Properties predicted by machine learning for real and hypothetical materials (not simulated directly).

[ML-hybrid DFT (HSE06)] ZrNiP2Rh2 (R3m): predicted band gap Eg = 0.00 eV
[ML-hybrid DFT (HSE06)] BaRaGe4O6 (P-31c): predicted band gap Eg = 2.81 eV
[ML-G0W0 with spin-orbit coupling] CoAl5Se3O18 (R-3m): predicted band gap Eg = 4.12 eV
[ML-HSEsol] K3Bi2PuS6 (C2/m): predicted band gap Eg = 2.67 eV
[ML-hybrid DFT (HSE06)] Cs2Co2SnTe4 (Fmm2): predicted band gap Eg = 1.50 eV
[ML-G0W0 with spin-orbit coupling] Na4PbSi2S6 (C2): predicted band gap Eg = 3.49 eV
[ML-hybrid DFT (HSE06)] Sr2MgSnS5 (Cmc21): predicted band gap Eg = 1.62 eV
[ML-hybrid DFT (HSE06)] Eu3WO6(LaO3) (P63): predicted band gap Eg = 3.32 eV
[ML-hybrid DFT (HSE06)] C12H16N2O4S2 (P21): predicted band gap Eg = 4.39 eV
[ML-HSE06 with spin-orbit coupling] Ti2InSb3 (P-4m2): predicted band gap Eg = 0.00 eV
[ML-hybrid DFT (HSE06)] Cs3SmSb2 (P-43m) (remark: 4f levels left out): predicted band gap Eg = 1.61 eV
[ML-hybrid DFT (HSE06)] Sr3Ga2MoO9 (P-3m1): predicted band gap Eg = 3.05 eV
[ML-hybrid DFT (HSE06)] Ca7Fe4BiOs4O24 (Cm): predicted band gap Eg = 1.09 eV
[ML-hybrid DFT (HSE06)] K6Sr2Ca3Cd4Bi6N2 (P-1): predicted band gap Eg = 0.58 eV
[ML-hybrid DFT (HSE06)] C8H12N12 (P21/c): predicted band gap Eg = 4.40 eV
[ML-hybrid DFT (HSE06)] Y3MgO5(OH)3 (P21/m): predicted band gap Eg = 5.49 eV
[ML-DD-r2SCANH with spin-orbit coupling] InSi2PbSeS (P21): predicted band gap Eg = 1.19 eV
[ML-hybrid DFT (HSE06)] BiNbO4 (P2/c): predicted band gap Eg = 3.53 eV
[ML-HSE06 with spin-orbit coupling] Tl4MgTe7 (P-421m): predicted band gap Eg = 0.41 eV
[ML-GW (G0W0@r2SCAN)] Cu6As4S9 (P1): predicted band gap Eg = 0.66 eV
[ML-hybrid DFT (HSE06)] SrLaO(OH)Se (C2): predicted band gap Eg = 3.65 eV
[ML-hybrid DFT (HSE06)] SrPbU2O8 (R-3m): predicted band gap Eg = 2.98 eV
[ML-hybrid DFT (HSE06)] Rb2AgAu3I8 (C2/c): predicted band gap Eg = 1.20 eV
[ML-hybrid DFT (HSE06)] ordered Sn0.25Si0.75Te (Pm-3m): predicted band gap Eg = 0.00 eV